# Estimates from a network trained on simulations for materials that may not exist

With ML-r²SCAN+rVV10, we obtain for the (210) surface of Ba<sub>2</sub>SiTe<sub>2</sub>S<sub>2</sub> (I4/mmm, No. 139) (from the bulk band edges) an ionization potential of 4.60 eV.